melt-quenched amorphous 48.2WO₃-16.9Nb₂O₅-31.3HfO₂-3.6Sc₂O₃ (mol%) by ML-r2SCAN+rVV10 (remark: a learned potential made the glass) => formation energy -2.78 eV/atom